- Ba2GeSi3O10 (space group P21): ML-r2SCAN+rVV10 band-gap shift per unit pressure 50 meV/GPa